Estimated by a model fitted to DFT

2H-WSe2 [P63/mmc], S on Se's site next to interstitial O; surrogate DFT-HSE06; binding energy (positive if bound) for n-type limit, E_F = E_c: 0.19 eV
HfSiO₄ [I4₁/amd, No. 141], Mn_Si-O_Si associate; ML-estimated DFT-HSE06 (remark: shallow levels aren't counted); charge-state transition level (+2/+3) under the CBM: 6.5 eV
monoclinic HfO₂, Mn_Hf-Te_O associate; estimated DFT-HSE06 (remark: shallow levels aren't counted); charge-state transition level (-2/-1) under the CBM: 2.44 eV
alpha-quartz SiO₂, Al_Si-Re_Si associate; estimated DFT-HSE06; binding energy (positive if bound) for Al_Si (q = 0) + Re_Si (q = +2) → (Al_Si-Re_Si) (q = +2): 1.94 eV